Estimates for ideal, clean interfaces

Task: estimate the surrogate r²SCAN+rVV10 result for the Sr (001)/KBr (110) interface (remark: this method failed a lab check: a work of adhesion's change between two substrates).
Answer: W_sep 0.29 J m⁻²

Task: estimate the surrogate r²SCAN+rVV10 result for R-3m TlSbTe2(01-12) on I4/mmm BaO2(001).
Answer: W_sep 0.27 J m⁻²

Task: estimate the surrogate r²SCAN+rVV10 result for SnF₃ (111) grown on SiC (111)A (F4̄3m).
Answer: W_sep 3.29 J m⁻²

Q: What does surrogate r²SCAN+rVV10 give for Pt (100) grown on AlInN₂ (100) [wurtzite (11-20)] (remark: this method failed a lab check: work of separation)?
A: The W_sep is 2.97 J m⁻².

Q: What does surrogate r²SCAN+rVV10 give for NiGe (001) grown on PdCoO₂ (011̄5)?
A: The W_sep is 2.85 J m⁻².

Task: estimate the surrogate r²SCAN+rVV10 result for InTe (111) grown on CaWO₄ (001) (remark: this method failed a lab check: work of separation).
Answer: W_sep 0.37 J m⁻²

Task: estimate the surrogate r²SCAN+rVV10 result for Fm-3m Co2MnSi(111) on P63mc InN(10-10) (remark: this method failed a lab check: work of separation).
Answer: W_sep 2.7 J m⁻²

Q: What does surrogate r²SCAN+rVV10 give for MoC (101̄0) grown on Hf₂Te (001)?
A: The W_sep is 2.13 J m⁻².

Q: What does surrogate r²SCAN+rVV10 give for TiRu (100) grown on ThP (100)?
A: The W_sep is 3.28 J m⁻².

Q: What does surrogate r²SCAN+rVV10 give for Ni₃B (010) grown on ZnGeO₃ (0001) (remark: this method failed a lab check: work of separation)?
A: The W_sep is 2.39 J m⁻².

Q: What does surrogate r²SCAN+rVV10 give for Pm-3m Ti3InN(100) on P4/mmm SrNb4O6(001)?
A: The W_sep is 3.31 J m⁻².

Q: What does surrogate r²SCAN+rVV10 give for HfW₂ (111) grown on CoPt (101)?
A: The W_sep is 5.22 J m⁻².

Task: estimate the surrogate r²SCAN+rVV10 result for P4/mmm PdHg(111) on Fm-3m Al(110).
Answer: W_sep 3.25 J m⁻²

Task: estimate the surrogate r²SCAN+rVV10 result for P-6m2 WC(10-11) on Cmcm NbB(111).
Answer: W_sep 5.67 J m⁻²

Task: estimate the surrogate r²SCAN+rVV10 result for P6/mmm LaGa2(10-12) on I4/mmm Hf3Te2(001).
Answer: W_sep 0.88 J m⁻²

Q: What does surrogate r²SCAN+rVV10 give for the La (001)/B-terminated MgB₂ (0001) interface (remark: this method has passed no lab check, and failed one on pairs that react)?
A: The W_sep is 4.25 J m⁻².

Q: What does surrogate r²SCAN+rVV10 give for P21/m TaSe3(001) on Fm-3m Co2MnAl(110)?
A: The W_sep is 1.58 J m⁻².

Task: estimate the surrogate r²SCAN+rVV10 result for TbZn (110) grown on PtTe₂ (0001).
Answer: W_sep 1.64 J m⁻²

Task: estimate the surrogate r²SCAN+rVV10 result for F-43m AlAs(100) on Pnma Sr2Ge(001).
Answer: W_sep 1.49 J m⁻²

Task: estimate the surrogate r²SCAN+rVV10 result for P4/mmm Sr2Nb5O9(001) on P63mc CdBr2(0001) [4H polytype] (remark: this method failed a lab check: work of separation).
Answer: W_sep 0.81 J m⁻²

Q: What does surrogate r²SCAN+rVV10 give for the Ca (111)/Hf-terminated SrHfO₃ (010) interface (remark: this method failed a lab check: a work of adhesion's change between two substrates)?
A: The W_sep is 1.3 J m⁻².

Task: estimate the surrogate r²SCAN+rVV10 result for P21/c Ca3WO6(010) on R-3m Ba3As2O8(01-12).
Answer: W_sep 1.33 J m⁻²

Task: estimate the surrogate r²SCAN+rVV10 result for Ti₂O₃ (0001) grown on TiRe (111).
Answer: W_sep 3.05 J m⁻²

Task: estimate the surrogate r²SCAN+rVV10 result for the W (110)/tetragonal zirconia-structured HfO₂ (101) interface (remark: this method failed a lab check: a work of adhesion's change between two substrates).
Answer: W_sep 1.8 J m⁻²